NdPt<sub>3</sub>Ga<sub>2</sub> (space group P6/mmm) by ML-r²SCAN (remark: 4f levels left out) -> estimated band gap 0.00 eV
Mg2Ge4Rh2O13 (space group Pmm2), Rh vacancy by ML-r2SCAN with HSE06 band edges (remark: further charges may be stable) -> donor level (0/+1) above E<sub>v</sub> 0.47 eV
Si0.625Ge0.375/Cu on Si0.5Ge0.5(001) by ML-HSE06+SOC (remark: this method failed a lab check) -> ΔE<sub>v</sub> (Si<sub>0.625</sub>Ge<sub>0.375</sub> relative to Cu) 0.19 eV
Li2Si4O11 (space group I41/acd) by ML-r2SCAN+U and HSE06 -> electronic dielectric constant 2.30
KYP<sub>2</sub>O<sub>7</sub> (space group P2<sub>1</sub>/m) by ML-r²SCAN -> electron effective mass m* 0.57 mₑ
AgZn<sub>2</sub>AlTe<sub>4</sub> (space group I-42m), at 300 K by ML-r2SCAN+rVV10 -> phonon thermal conductivity of the isotopically pure crystal 4.3 W/(m·K)
TiNi<sub>4</sub>H (space group Cmmm) by ML-HSE -> estimated band gap 0.00 eV
KNbO3/LaAlO3 on La0.5Bi0.5Al0.75Sc0.25O3(001) by an ML model of a dielectric-dependent hybrid+SOC (remark: this method failed a lab check) -> ΔE<sub>c</sub> (LaAlO<sub>3</sub> relative to KNbO<sub>3</sub>) 2.68 eV
LiSr<sub>3</sub>AlP<sub>2</sub>Se<sub>2</sub> (space group P2/m) by ML-r²SCAN -> r2SCAN-calculated ε<sub>inf</sub> 5.91
monolayer GaS on Ta(111) by ML-r2SCAN+rVV10 with HSE06 band edges (remark: this method failed a lab check) -> Φ<sub>Bn</sub> 1.70 eV
amorphous Nb54Ga35Ti11 oxide by ML-r2SCAN+rVV10 (remark: a learned potential made the glass) -> Young's modulus 79 GPa
amorphous Si-Sr-O-N (cation ratio Si:Sr = 63:37, N/(N+O) = 0.1) by an ML model of a learned potential -> density 3.28 g/cm^3
ScPt contact on Ga<sub>2</sub>AsP(001) by ML-r²SCAN -> interface energy 0.37 J/m2
Ag5In12Ga (space group I422), (101) surface by ML-r²SCAN -> workfunction 4.09 eV
Sr8ZrTi7O24 (space group I4mm), neutral O vacancy, O-rich by ML-r²SCAN -> formation enthalpy 5.13 eV
RhBO<sub>3</sub>(10-10) (space group R-3c), from the bulk band edges by ML-HSE -> IP 7.64 eV
KEu(BH<sub>4</sub>)<sub>3</sub> (space group Pna2<sub>1</sub>) by ML-HSE -> electronic dielectric constant 2.53
SrZnSb (space group C2/m) by ML-TASK -> estimated band gap 0.67 eV
Y<sub>3</sub>Ag<sub>4</sub>ScS<sub>8</sub> (space group Pmmm) by ML-r2SCAN+rVV10 -> shear modulus 23.7 GPa
a-Y<sub>0.9</sub>Zr<sub>0.1</sub>O<sub>1.55</sub>/4H-SiC interface by ML-r2SCAN with hybrid band edges (remark: a learned potential made the glass; this method failed a lab check) -> conduction-edge offset (barrier for electrons) -0.04 eV
C8H18Cl2N2O2In (space group P-1) by ML-r2SCAN+rVV10 -> effective mass (holes) 10.4 mₑ
amorphous Si-Al-O-N (cation ratio Si:Al = 87:13, N/(N+O) = 0.48) by ML-r2SCAN+rVV10 (remark: a learned potential made the glass) -> per-atom formation energy -1.97 eV per atom
NbZn<sub>3</sub> contact on 6H-SiC(000-1) by ML-r2SCAN with HSE06 band edges (remark: this method failed a lab check) -> Φ<sub>Bn</sub> 1.62 eV
ordered Hg<sub>0.25</sub>Cd<sub>0.5</sub>Zn<sub>0.25</sub>O (space group P1), point defect Hg<sub>i</sub> by ML-HSE (remark: further charges may be stable) -> donor level (0/+1) above E<sub>v</sub> 1.11 eV
Ta<sub>3</sub>SI<sub>3</sub>Cl<sub>4</sub> (space group P1) by ML-DD-r2SCANH with spin-orbit coupling -> estimated band gap 1.75 eV
BeW on amorphous HfO2 by ML-r²SCAN (remark: a learned potential made the glass) -> W<sub>sep</sub> (unrelaxed) 3.15 J/m2
Pt3Rh on amorphous ZrO2 by ML-r²SCAN (remark: a learned potential made the glass) -> W<sub>sep</sub> (unrelaxed) 1.57 J/m2
ordered Mg<sub>0.5</sub>Cd<sub>0.5</sub>BeTe<sub>2</sub>(10-3) (space group Pc), from the bulk band edges by ML-r2SCAN+rVV10 -> IP 5.57 eV
ordered Ge<sub>0.5</sub>Si<sub>0.5</sub>S<sub>2</sub> (space group P2<sub>1</sub>/c) by ML-HSE -> estimated band gap 3.50 eV
GdB2 on AlGaN2(000-1) by ML-r2SCAN with HSE06 band edges (remark: this method failed a lab check; 4f levels left out) -> Φ<sub>Bn</sub> 0.85 eV
Sr<sub>6</sub>N<sub>32</sub>F<sub>7</sub> (space group R3) by ML-r²SCAN -> bulk modulus 34.8 GPa
CaLaAgSeS<sub>2</sub> (space group Pnma), point defect O<sub>S</sub>, in the growth that favours it most by ML-r2SCAN with HSE06 band edges (remark: further charges may be stable) -> defect formation energy E^f for a mid-gap Fermi level 1.66 eV